The neutral germanium vacancy in YIr₂Ge₂ (I4/mmm) (Ge-rich) was studied in ML-r2SCAN meta-GGA, where its E_form equals 2.23 eV.
The neutral oxygen vacancy in CuAg₂H₄C₅O₄ (Immm) (O-rich) was studied in ML-r2SCAN meta-GGA, where its E_form equals 3.22 eV.
The neutral lithium vacancy in CaPt₂Li₄ (I4/mmm) (Li-rich) was studied in ML-r2SCAN meta-GGA, where its E_form equals 0.98 eV.
A neutral V vacancy in Cu2MnV3S8 (R3m) (V-rich) was studied in ML-r2SCAN+rVV10, where its E_form equals 4.50 eV.
Within ML-r2SCAN meta-GGA, a neutral Pt vacancy in Ni9Pt2Sb (P4/mmm) (Pt-rich) is found to have an E_form of 1.88 eV.
A neutral Ge vacancy in Ca3Eu4MgSn3Ge (R3m) (Ge-rich) was studied in ML-r2SCAN meta-GGA, where its E_form equals 2.29 eV.
A neutral Zn vacancy in HfZrZnN (Cmcm) (Zn-rich) was studied in ML-r2SCAN meta-GGA, where its E_form equals 2.14 eV.
Within ML-r2SCAN+rVV10, the neutral sulfur vacancy in BiS₂ (C2/m) (S-rich) is found to have an E_form of 0.59 eV.
Within ML-r2SCAN meta-GGA, the neutral tellurium vacancy in Sc₆GeTe₅ (C2/m) (Te-rich) is found to have an E_form of 3.74 eV.
Within ML-r2SCAN meta-GGA, a neutral O vacancy in Gd2Zr2O7 (Fd-3m) (O-rich) is found to have an E_form of 5.91 eV.
Within ML-r2SCAN+rVV10, the neutral silicon vacancy in Cu₂AgSiSe₄ (I-42m) (Si-rich) is found to have an E_form of 3.35 eV.
A neutral S vacancy in LiZn4SiS4 (Pban) (S-rich) was studied in ML-r2SCAN meta-GGA, where its E_form equals 3.60 eV.
Within ML-r2SCAN+U, a neutral La vacancy in La2ZnMnO6 (R-3) (La-rich) is found to have an E_form of 13.37 eV.
The neutral oxygen vacancy in MoONH (P3m1) (O-rich) was studied in ML-r2SCAN meta-GGA, where its E_form equals 4.44 eV.
The neutral arsenic vacancy in CdGaAsSe (R3m) (As-rich) was studied in ML-r2SCAN meta-GGA, where its E_form equals 3.22 eV.
The neutral iridium vacancy in Ir₂Ag₅Cd (Pbam) (Ir-rich) was studied in ML-r2SCAN meta-GGA, where its E_form equals 0.41 eV.